Machine-learning estimates, not calculations

estimated HSE06 gives the -3 state of the Sb_Ti–V_Ti complex in TiO2 [P42/mnm] (rutile) an activation energy for migration of 2.28 eV.
estimated r2SCAN gives Mo_Si bound to a nearest-neighbour Si vacancy in NiSi [Pnma] (orthorhombic) a long-range migration barrier of 1.78 eV.
estimated HSE06 predicts that N migration by the interstitial mechanism in Al2O3 [C2/m] (θ-phase, charge +3) has a migration barrier of 1.29 eV.
ML-estimated HSE06 gives migration of interstitial antimony in BeO [P63mc] (wurtzite, charge +3) a migration energy of 2.7 eV.
ML-r2SCAN predicts that Hf_int, q = 0 in Y2O3 [Ia-3] (bixbyite) has a migration energy of 1.74 eV.
ML-estimated HSE06 gives interstitial Sc atoms, q = +3 in WSe2 [P63/mmc] (bulk 2H) an energy barrier for diffusion (excluding formation) of 1.32 eV.
ML-predicted r2SCAN gives Y on B moving with a neighbouring V_B in the -3 charge state in BAs (zinc-blende) an energy barrier for diffusion (excluding formation) of 3.76 eV.
estimated r2SCAN predicts that Cl on interstitial sites [+3] in tetragonal ZrO2 has a migration barrier of 1.63 eV.
estimated r2SCAN predicts that Mg migration by the vacancy mechanism in TaC [Fm-3m] (rock-salt, on Ta's site, paired with a vacancy of Ta) has a migration enthalpy of 4.53 eV.
estimated r2SCAN predicts that Mo_Si + V_Si complex in CoSi2 (fluorite-type) has a long-range migration barrier of 2.02 eV.
ML-r2SCAN predicts that the +3 state of the B interstitial in orthorhombic YF3 has a kinetic barrier to long-range diffusion of 0.88 eV.
ML-r2SCAN predicts that Si-site Sb with an adjacent Si vacancy in NiSi2 [Fm-3m] (fluorite-type) has an activation energy for migration of 1.76 eV.
ML-estimated r2SCAN predicts that mobile interstitial P, q = +3 in Ge [Fd-3m] (diamond-cubic) has a migration barrier of 1.22 eV.
estimated HSE06 predicts that Br(i) carrying total charge -1 in Si [Fd-3m] (diamond-cubic) has a hopping barrier for long-range diffusion of 1.21 eV.
ML-HSE06 predicts that the Ge interstitial carrying total charge 0 in ZnSe (zinc-blende) has an activation energy for migration of 0.67 eV.
estimated r2SCAN predicts that vacancy-mediated Ag diffusion in ZrN [Fm-3m] (rock-salt, on N's site, paired with a vacancy of N) has a migration enthalpy of 3.88 eV.